Estimates for ideal, clean interfaces

{"compound": "film of monoclinic BiVO₄(010) on Ba₂ZrS₄(001)", "method": "ML-estimated r²SCAN+rVV10", "work of separation [J m-2]": 0.9}
{"compound": "film of Nb₃Si₂(110) on LaYO₃(100)", "method": "ML-estimated r²SCAN+rVV10", "remark": "this method failed a lab check: work of separation", "work of separation [J m-2]": 2}
{"compound": "film of HfSi(210) on In₂O₃(100)", "method": "ML-estimated r²SCAN+rVV10", "remark": "this method failed a lab check: work of separation", "work of separation [J m-2]": 2.2}
{"compound": "Fe(110) coating on NiSi₂(111)", "method": "ML-estimated r²SCAN+rVV10", "remark": "this method has passed no lab check, and failed one on pairs that react", "work of separation [J m-2]": 3.6}
{"compound": "film of HoTe(100) on ScSi(010)", "method": "ML-estimated r²SCAN+rVV10", "work of separation [J m-2]": 1.2}
{"compound": "Im-3m V(110) on Fm-3m YSb(100)", "method": "ML-estimated r²SCAN+rVV10", "work of separation [J m-2]": 2.5}
{"compound": "film of Ti(101̄1) on TlCl(110)", "method": "ML-estimated r²SCAN+rVV10", "remark": "this method failed a lab check: work of separation", "work of separation [J m-2]": 1.8}
{"compound": "P4/mmm MnIr(112) on Fm-3m Mg2Si(111)", "method": "ML-estimated r²SCAN+rVV10", "remark": "this method failed a lab check: work of separation", "work of separation [J m-2]": 2.7}
{"compound": "film of ScAl₃(111) on InVO₄(010)", "method": "ML-estimated r²SCAN+rVV10", "remark": "this method failed a lab check: work of separation", "work of separation [J m-2]": 2.1}
{"compound": "film of Ta₂AlC(0001) on HfS₂(0001)", "method": "ML-estimated r²SCAN+rVV10", "remark": "this method failed a lab check: work of separation", "work of separation [J m-2]": 2}
{"compound": "film of BaAg₅(0001) on Co₂FeAl(110)", "method": "ML-estimated r²SCAN+rVV10", "work of separation [J m-2]": 2.5}
{"compound": "Fm-3m ThP(100) on Fd-3m LiGa(110)", "method": "ML-estimated r²SCAN+rVV10", "work of separation [J m-2]": 1.2}
{"compound": "film of LaPt₂(110) on YP(100)", "method": "ML-estimated r²SCAN+rVV10", "work of separation [J m-2]": 2.1}
{"compound": "film of Rb₂S(110) on MgF₂(100)", "method": "ML-estimated r²SCAN+rVV10", "work of separation [J m-2]": 0.6}
{"compound": "film of ZrH₂(101) on CaTiO₃(010)", "method": "ML-estimated r²SCAN+rVV10", "remark": "this method failed a lab check: work of separation", "work of separation [J m-2]": 1.5}
{"compound": "film of InPO₄(011) on HfO₂(010) (Pbca)", "method": "ML-estimated r²SCAN+rVV10", "work of separation [J m-2]": 1.8}